Machine-learning estimates, not calculations

| Compound | System | Method | Remark | Result |
|---|---|---|---|---|
| ferroelectric orthorhombic hafnium(IV) oxide | pair made of a H interstitial defect and a Na dopant on a Hf site | surrogate HSE06 | - | binding energy of the complex for (Na_Hf–H_i)^{×} from Na_Hf′ + H_i^{•} (> 0 is attractive) 0.8 eV |
| 4H-carborundum | pair made of a Mn interstitial defect and a Li interstitial defect | ML-estimated HSE06 | shallow levels aren't counted | E_CBM - E(0/-) 0 eV |